Predictions of a model fitted to DFT for possibly hypothetical materials (not calculations):

With ML-DFT-r2SCAN, we obtain for amorphous Al53Ge41Ti6 oxide (remark: a learned potential made the glass) a static dielectric constant of 8.9.
Calculations on amorphous GeSbSeS (atomic ratio Ge:Sb:Se:S = 28:16:9:47) with ML-DFT-r2SCAN (remark: a learned potential made the glass) yield a static dielectric constant of 14.3.
With ML-DFT-r2SCAN, we obtain for amorphous Ni86Zr14 oxynitride with 47% N (remark: a learned potential made the glass) a static dielectric constant of 17.5.
Calculations on amorphous Ti$_{30.3}$Ba$_{4.5}$O$_{65.2}$ with ML-DFT-r2SCAN (remark: a learned potential made the glass) yield a static dielectric constant of 27.7.
With ML-DFT-r2SCAN, we obtain for amorphous Zn$_{26}$Ga$_{7.1}$In$_{5.7}$Sn$_{5.3}$O$_{55.8}$ (remark: a learned potential made the glass) a static dielectric constant of 13.6.
Calculations on amorphous Al73Au27 oxide with ML-DFT-r2SCAN (remark: a learned potential made the glass) yield a static dielectric constant of 10.4.
Calculations on amorphous Ta62Ti25Te13 oxide with ML-DFT-r2SCAN (remark: a learned potential made the glass) yield a static dielectric constant of 21.2.
With ML-DFT-r2SCAN, we obtain for amorphous Al53Si32Hf15 oxide (remark: a learned potential made the glass) a static dielectric constant of 8.0.
With ML-DFT-r2SCAN, we obtain for amorphous In$_{25.2}$Mg$_{6.7}$Ga$_{7.1}$Zn$_{2.9}$O$_{58.1}$ (remark: a learned potential made the glass) a static dielectric constant of 14.4.
Calculations on amorphous Ta$_{23.2}$Nb$_{4.3}$Al$_{1.4}$O$_{71}$ with ML-DFT-r2SCAN (remark: a learned potential made the glass) yield a static dielectric constant of 18.7.
With ML-DFT-r2SCAN, we obtain for amorphous Zr$_{17.5}$Y$_{9.7}$Mg$_{7.1}$Si$_{3}$O$_{62.7}$ (remark: a learned potential made the glass) a static dielectric constant of 18.8.
With ML-DFT-r2SCAN, we obtain for amorphous Sb51Sn32Zr17 oxide (remark: a learned potential made the glass) a static dielectric constant of 15.2.
Calculations on amorphous SiC$_{0.299}$ (density 2.454 g/cm³) with ML-DFT-r2SCAN (remark: a learned potential made the glass) yield a static dielectric constant of 17.8.
Calculations on amorphous Sn$_{28.4}$Ga$_{4.5}$Zn$_{1.7}$O$_{65.3}$ with ML-DFT-r2SCAN (remark: a learned potential made the glass) yield a static dielectric constant of 14.4.
With ML-DFT-r2SCAN, we obtain for amorphous Sb36Ge23Te41 (remark: a learned potential made the glass) a static dielectric constant of 41.0.
With ML-DFT-r2SCAN, we obtain for amorphous BiAsTeSe (atomic ratio Bi:As:Te:Se = 34:12:6:48) (remark: a learned potential made the glass) a static dielectric constant of 26.8.
Calculations on amorphous Si51Al36P13 oxide with ML-DFT-r2SCAN (remark: a learned potential made the glass) yield a static dielectric constant of 4.69.
Calculations on amorphous Si$_{23.8}$Al$_{13.4}$O$_{53.4}$N$_{9.4}$ with ML-DFT-r2SCAN (remark: a learned potential made the glass) yield a static dielectric constant of 5.85.
With ML-DFT-r2SCAN, we obtain for amorphous In$_{25.1}$Zn$_{10.9}$Nb$_{4.4}$O$_{59.6}$ (remark: a learned potential made the glass) a static dielectric constant of 17.4.
Calculations on amorphous BNOH (atomic ratio B:N:O:H = 16:38:18:28, density 2.696 g/cm³) with ML-DFT-r2SCAN (remark: a learned potential made the glass) yield a static dielectric constant of 6.44.
Calculations on amorphous Ti$_{30.7}$Zr$_{2.7}$O$_{66.7}$ with ML-DFT-r2SCAN (remark: a learned potential made the glass) yield a static dielectric constant of 31.9.
Calculations on amorphous AlNH (atomic ratio Al:N:H = 46:19:35, density 2.288 g/cm³) with ML-DFT-r2SCAN (remark: a learned potential made the glass) yield a static dielectric constant of 9.2.
With ML-DFT-r2SCAN, we obtain for amorphous Ta$_{13.5}$La$_{7.8}$Nb$_{6}$Hf$_{4.1}$O$_{68.6}$ (remark: a learned potential made the glass) a static dielectric constant of 20.4.
Calculations on amorphous Al65Ta28B7 oxide with ML-DFT-r2SCAN (remark: a learned potential made the glass) yield a static dielectric constant of 10.6.
Calculations on amorphous Te$_{19.3}$Pb$_{16.1}$Y$_{3.9}$O$_{60.6}$ with ML-DFT-r2SCAN (remark: a learned potential made the glass) yield a static dielectric constant of 19.2.
Calculations on amorphous Al$_{28}$B$_{12}$O$_{60}$ with ML-DFT-r2SCAN (remark: a learned potential made the glass) yield a static dielectric constant of 7.01.
Calculations on amorphous Zn$_{34.7}$Al$_{12.2}$O$_{53.1}$ with ML-DFT-r2SCAN (remark: a learned potential made the glass) yield a static dielectric constant of 10.9.
With ML-DFT-r2SCAN, we obtain for amorphous Mo17As5Se78 (remark: a learned potential made the glass) a static dielectric constant of 10.8.
With ML-DFT-r2SCAN, we obtain for amorphous Ti$_{15}$Nb$_{8.6}$Ge$_{8.3}$O$_{68.1}$ (remark: a learned potential made the glass) a static dielectric constant of 18.5.
With ML-DFT-r2SCAN, we obtain for amorphous La34Co28Nb23Si15 oxide (remark: a learned potential made the glass) a static dielectric constant of 18.1.
Calculations on amorphous Sn11Ge6Te4Se79 with ML-DFT-r2SCAN (remark: a learned potential made the glass) yield a static dielectric constant of 10.8.
Calculations on amorphous Zr90Ge10 oxide with ML-DFT-r2SCAN (remark: a learned potential made the glass) yield a static dielectric constant of 22.2.